* Dy3(SO3)4F (P63mc), at 300 K: ML-r2SCAN meta-GGA isotopically pure lattice thermal conductivity 1.30 W/(m K)
* Cs2Li2GeO4 (P-1), temperature: 300: ML-r2SCAN meta-GGA mean lattice thermal conductivity with one isotope of each element at 300 K by the Boltzmann equation in r2SCAN 1.04 W/(m K)
* H34C20SN4O8 (P-1), at T = 300 K: ML-r2SCAN meta-GGA isotopically pure lattice thermal conductivity 1.32 W/(m K)
* CdBe13Se14 (P3), temperature: 300: ML-r2SCAN meta-GGA mean lattice thermal conductivity with one isotope of each element at 300 K by the Boltzmann equation in r2SCAN 20.6 W/(m K)
* CdK4P4Sb6Sn12 (I-43m), temperature: 300: ML-r2SCAN meta-GGA mean lattice thermal conductivity with one isotope of each element at 300 K by the Boltzmann equation in r2SCAN 0.88 W/(m K)
* V4ZnCuO11 (R-3), at 300 K: ML-r2SCAN+U isotopically pure lattice thermal conductivity 2.19 W/(m K)
* Na3S8Sc3Zr (Cc), at T = 300 K: ML-r2SCAN meta-GGA isotopically pure lattice thermal conductivity 2.02 W/(m K)
* Bi4Hg4O6Se6Si (Pmm2), at T = 300 K: ML-r2SCAN meta-GGA isotopically pure lattice thermal conductivity 0.56 W/(m K)